Estimates, from a fitted model

One useful number: H₄IN has an ML-estimated index n of 1.74.
One useful number: Mg₃V₂S₈ has an ML-estimated index n of 2.33.